Values estimated by a neural network for materials that may not exist (not calculations):

At the ML-DFT (r2SCAN) level, the (010) surface of Au5Zn2Al in Pbam shows a work function of 4.75 eV.

At the ML-r2SCAN+rVV10 with HSE06 band edges level, Pm-3m CsBr(110) on P42/mnm SnO2(100) shows a VBO (CsBr relative to SnO<sub>2</sub>) of 0.97 eV.

At the ML-r2SCAN+U level, the (10-1) face of F6 Sr1 W1 in P-1, triclinic shows a surface energy σ of 0.36 J m⁻².

According to ML-DFT (r2SCAN), a pair of C_N and N_C antisite defects in Sr<sub>2</sub>H<sub>45</sub>C<sub>18</sub>NO<sub>6</sub> in P-1, triclinic (charge: 0) has an energy cost of swapping two nearby atoms of 0.60 eV.

According to ML-RPBE, the (001) surface of TaMn7Ni8As8 in Pmm2 has a RPBE-calculated hydrogen adsorption energy ΔE_H* of -0.22 eV.

At the ML model of the study of adsorption in HSE06 (starting from r2SCAN's structures) level, the (110) face of ordered TcAl<sub>0.5</sub>Ga<sub>0.5</sub> in Fm-3m, cubic shows a DFT-HSE06 adsorption energy of atomic sulfur of -2.08 eV.

According to ML-hybrid DFT (HSE06), C12H19NO2 in P1 has a predicted bandgap energy of 5.39 eV.

According to an ML model of the study of adsorption in HSE06 (starting from r2SCAN's structures), the (0001) face of C1 Hf2 I2 in P-3m1, trigonal has a DFT-HSE06 adsorption energy of atomic hydrogen of 0.74 eV.

At the ML-DFT (r2SCAN) level, the PtTe/ZnSe(001) metal-semiconductor junction shows a γ<sub>int</sub> of 0.69 J m⁻².

At the ML-r2SCAN+rVV10 level, Ir(001)/BaF<sub>2</sub>(111) (fluorite structure) (remark: this method failed a lab check) shows an ideal work of separation (W<sub>sep</sub>) of 0.66 J m⁻².

At the ML-r2SCAN on a learned potential's paths level, C<sub>i</sub> diffusion in B1 C4 Cu1 N4 in P-43m, cubic (ion charge: 2, path: the easiest) shows an E<sub>mig</sub> of 0.56 eV.

At the ML-HSEsol level, Al3 Cd1 Te8 in R-3, rhombohedral (remark: without LO-TO splitting) shows a highest-frequency Γ mode without LO–TO splitting of 297 1/cm.

According to ML-DFT (r2SCAN), B36 Sc8 Ta1 Ti9 in R-3m, rhombohedral has a modulus of rigidity of 246 GPa.

At the ML-r2SCAN with HSE06 band edges level, calcium-site gold (AuCa) in B31 Ca1 Cr1 N34 Zr1 in P4<sub>1</sub>, tetragonal (remark: further charges may be stable) shows an acceptor ionization energy (0/1-) of 1.68 eV.

At the ML-DFT (r2SCAN) level, Bi2 Mg1 Na3 O9 in P-3m1, trigonal shows a predicted bandgap energy of 0.00 eV.

At the ML-r2SCAN+rVV10 level, amorphous Si49Mg37Ni14 oxide (remark: a learned potential made the glass) shows a density of 2.92 g/cm³.

According to ML-DFT (r2SCAN), B1 Ir4 in Pm, monoclinic has a formation enthalpy of -0.01 eV atom⁻¹.

At the ML-DFT (r2SCAN) level, amorphous Si67Mg33 oxide (remark: a learned potential made the glass) shows a formation energy per atom (ΔE<sub>f</sub>) of -2.91 eV atom⁻¹.

According to ML-DFT (r2SCAN), amorphous In<sub>2</sub>O<sub>3</sub>-MgO-Al<sub>2</sub>O<sub>3</sub>-SnO<sub>2</sub> (46.6 mol% MgO, 3 mol% Al<sub>2</sub>O<sub>3</sub> and 3 mol% SnO<sub>2</sub>, balance In<sub>2</sub>O<sub>3</sub>) (remark: a learned potential made the glass) has a total dielectric constant (electronic + ionic) of 14.1.

According to ML-DFT (r2SCAN), Al1 Ir2 La2 in Cmce, orthorhombic has a plasma frequency ω<sub>p</sub> of 2.91 eV.

At the ML-DFT (r2SCAN) level, Cr4 Li1 Se5 in I-4, tetragonal shows a predicted bandgap energy of 0.00 eV.

According to ML-DFT (r2SCAN), O6 Sr3 Tl1 Y1 in R-3c, rhombohedral has an average linear thermal expansivity at T = 300 K of 12.4 ppm/K.

According to ML-DFT (r2SCAN), Li2 Mg1 Se4 Si1 in I-4, tetragonal has a high-frequency dielectric constant ε<sub>∞</sub> (r2SCAN) of 4.52.

According to ML-DFT (r2SCAN), CoNi6Ga in P-6m2 has a plasma frequency ω<sub>p</sub> of 4.61 eV.

At the ML-DFT (r2SCAN) level, a neutral vacancy on the lanthanum sublattice (VLa) in Ga1 La2 in P4<sub>2</sub>/mnm, tetragonal (La-rich conditions) shows a formation energy of 1.48 eV.

According to ML-DFT (r2SCAN), Ga3 La1 O1 S6 Zn1 in P2<sub>1</sub>, monoclinic (remark: without LO-TO splitting) has a highest-frequency Γ mode without LO–TO splitting of 594 1/cm.

According to ML-DFT (r2SCAN), the (102) face of O6 Sn2 Ti1 in P-42<sub>1</sub>c, tetragonal has an ionization energy of 7.65 eV.

At the ML-r2SCAN, quasi-harmonic to first order level, Ca4SiTe2 in Cc shows an average linear CTE at 300 K (r2SCAN) of 16.4 ppm/K.

At the ML-r2SCAN with HSE06 band edges level, the V<sub>3</sub>Pt/β-Ga<sub>2</sub>O<sub>3</sub>(100) metal-semiconductor junction (remark: this method failed a lab check) shows an electron barrier height of 0.29 eV.

According to ML-hybrid DFT (HSE06), Ca1 Cu1 F5 in C2/c, monoclinic has a predicted bandgap energy of 3.49 eV.

According to ML-r2SCAN+rVV10, amorphous Ti39Si36Zr25 oxide (remark: a learned potential made the glass) has a Young's modulus of elasticity of 94 GPa.

At the ML-DFT (r2SCAN) level, Cu1 Ga1 Mn4 Se8 in F-43m, cubic shows a modulus of rigidity of 23.6 GPa.